Estimates, from a fitted model

# ML-estimated a-axis length [Å]; ML-estimated hardness [GPa]; ML-estimated volume modulus [GPa]
rhombohedral Cs2NaCoH6 (space group R-3m) 8.3 2.0 17
rhombohedral Sr3Ga3P5 (space group R-3c) 10.1 5.0 57
tetragonal Ga3Pd (space group I-42m) 7.6 4.4 100
Ba2CoSO6 (space group Fm-3m) 7.8 5.6 90
cubic Zr2GeO (space group Fm-3m) 4.49 7.1 160
Nb2Cu4O9 (space group P-3c1) 5.87 6.8 100
tetragonal Cu0.129Li0.516Ga0.615Ge0.38S2 (space group I-42d) 6.09 3.9 43
KPt5 (space group P6/mmm) 5.56 3.0 160
trigonal LiCdBF6 (space group P-31c) 5.54 2.0 42
cubic Tm4MgCo (space group F-43m) 13.8 2.7 59
SiI3.75Cl0.25 (space group Pa-3) 11.2 0.75 9
cubic Ce33Co13B18C34 (space group Im-3m) 6.3 10 120
CsSr2Cr2Br11 (space group I4/mmm) 8.5 1.1 15
TaH8IN4 (space group P4/nbm) 8.3 1.7 18
RbGa(GeN)4 (space group I41/a) 8.1 7.4 62
cubic zinc nitride fluoride (space group Fm-3m) 5.19 5.1 120
tetragonal AgHg2InS4 (space group I-42m) 6.10 1.0 52
tetragonal K4Li2TiSi4O13 (space group P4nc) 8.8 5.6 60
Cs2NaY0.3Eu0.7F6 (space group Fm-3m) 9.2 2.5 36
HfHoTiWZr (space group Im-3m) 5.16 3.7 90
trigonal Cd2C (space group P-31m) 5.63 3.6 90
cubic Rb2.85K0.15As (space group Fm-3m) 9.6 0.56 15
cubic CeGaNiRh (space group Fm-3m) 6.05 4.8 110
hexagonal YbH3CrN3 (space group P63/m) 5.58 7.3 80
tetragonal ScAs2Ga2 (space group I4/mmm) 3.86 4.1 70
tetragonal Ge0.5Cu0.55Ga0.5S2 (space group I-42d) 5.38 4.6 57
trigonal LaSiBiO5 (space group P31) 8.0 5.9 100
cubic NaGa (space group Pm-3m) 6.7 1.6 32
BaEuFeAs2 (space group I4/mmm) 4.44 3.1 40
TbInPd2 (space group P63/mmc) 5.32 3.2 100
tetragonal TiGeTl2O5 (space group P4/nmm) 7.8 3.2 46
tetragonal Sm2InP2 (space group P4/mbm) 5.73 4.0 69